Machine-learning estimates, not calculations

{"formula": "yttrium aluminium garnet (Y3Al5O12)", "sg": "Ia-3d, #230", "case": "C hopping between interstitial positions, garnet, doubly negative", "xc": "ML-estimated r²SCAN", "migration barrier [eV]": 1.33}
{"formula": "carborundum (SiC)", "sg": "F-43m, #216", "case": "diffusion of C-site Ba via C vacancies, 3C, doubly negative", "xc": "ML-predicted r²SCAN", "migration barrier [eV]": 4.74}
{"formula": "Ta", "sg": "Im-3m", "case": "Br migration by the vacancy mechanism, bcc, on Ta's site, paired with a vacancy of Ta", "xc": "ML-estimated r²SCAN", "migration barrier [eV]": 1.1}
{"formula": "hafnium zirconate (HfZrO4)", "sg": "Pc, #7", "case": "Cu hopping between interstitial positions, ordered ferroelectric, doubly positive", "xc": "ML-estimated r²SCAN", "migration barrier [eV]": 1.78}
{"formula": "AlAs", "sg": "F-43m", "case": "Ge migration by the interstitial mechanism, zinc-blende, charge +2", "xc": "surrogate r²SCAN", "migration barrier [eV]": 1.32}
{"formula": "carbon (C)", "sg": "Fd-3m, #227", "case": "vanadium hopping between interstitial positions, diamond-cubic, singly negative", "xc": "ML-estimated HSE", "migration barrier [eV]": 3.39}
{"formula": "yttrium oxide fluoride (YOF)", "sg": "R-3m, #166", "case": "Ba hopping between interstitial positions, rhombohedral, doubly positive", "xc": "ML-estimated r²SCAN", "migration barrier [eV]": 2.01}
{"formula": "Si", "sg": "Fd-3m", "case": "Ni migration by the interstitial mechanism, diamond-cubic, charge +2", "xc": "estimated HSE", "migration barrier [eV]": 0.62}
{"formula": "aluminum(III) oxide (Al2O3)", "sg": "R-3c, #167", "case": "diffusion of Al-site Sb via Al vacancies, corundum, singly negative", "xc": "surrogate r²SCAN", "migration barrier [eV]": 2.64}
{"formula": "cadmium(II) telluride (CdTe)", "case": "Sr hopping between interstitial positions, doubly positive", "xc": "ML-predicted r²SCAN", "migration barrier [eV]": 1.06}
{"formula": "hafnium(IV) oxide (HfO2)", "sg": "Pca21, #29", "case": "N hopping between interstitial positions, polar orthorhombic, singly negative", "xc": "ML-estimated r²SCAN", "migration barrier [eV]": 0.91}
{"formula": "ZrO2", "sg": "P42/nmc", "case": "I migration by the interstitial mechanism, tetragonal, charge -1", "xc": "ML-estimated HSE", "migration barrier [eV]": 1.14}
{"formula": "strontium titanium trioxide (SrTiO3)", "sg": "I4/mcm, #140", "case": "Ge hopping between interstitial positions, tetragonal, doubly positive", "xc": "ML-r²SCAN", "migration barrier [eV]": 1.02}
{"formula": "GaP", "sg": "F-43m", "case": "Ru migration by the interstitial mechanism, zinc-blende, charge +1", "xc": "estimated r²SCAN", "migration barrier [eV]": 0.93}
{"formula": "disilicon dinitride oxide (Si2N2O)", "sg": "Cmc21, #36", "case": "Te hopping between interstitial positions, orthorhombic, net charge 0", "xc": "ML-predicted r²SCAN", "migration barrier [eV]": 0.74}
{"formula": "yttrium(III) fluoride (YF3)", "sg": "Pnma, #62", "case": "Cr hopping between interstitial positions, orthorhombic, singly positive", "xc": "ML-predicted HSE", "migration barrier [eV]": 1.32}
{"formula": "zinc monosulfide (ZnS)", "sg": "F-43m, #216", "case": "diffusion of Zn-site Y via Zn vacancies, zinc-blende, singly negative", "xc": "surrogate r²SCAN", "migration barrier [eV]": 1.57}
{"formula": "gallium(III) antimonide (GaSb)", "case": "Ti hopping between interstitial positions, net charge 0", "xc": "ML-predicted r²SCAN", "migration barrier [eV]": 1.04}
{"formula": "BeO", "sg": "P63mc", "case": "Pt migration by the interstitial mechanism, wurtzite, charge +2", "xc": "surrogate HSE", "migration barrier [eV]": 1.55}
{"formula": "tantalum(III) nitride (TaN)", "sg": "P-6m2, #187", "case": "diffusion of N-site Lu via N vacancies, WC-type", "xc": "ML-estimated r²SCAN", "migration barrier [eV]": 5.19}
{"formula": "calcium difluoride (CaF2)", "sg": "Fm-3m, #225", "case": "diffusion of Ca-site Sc via Ca vacancies, fluorite-type, singly negative", "xc": "ML-predicted HSE", "migration barrier [eV]": 2.43}
{"formula": "Sc2O3", "sg": "Ia-3", "case": "Pt migration by the interstitial mechanism, bixbyite, charge 0", "xc": "surrogate r²SCAN", "migration barrier [eV]": 1.49}
{"formula": "aluminium nitride (AlN)", "case": "diffusion of Al-site Re via Al vacancies, singly positive", "xc": "ML-estimated HSE", "migration barrier [eV]": 3.26}
{"formula": "hafnium(IV) silicate (HfSiO4)", "sg": "I41/amd, #141", "case": "Bi hopping between interstitial positions, zircon-type, triply positive", "xc": "ML-predicted r²SCAN", "migration barrier [eV]": 1.51}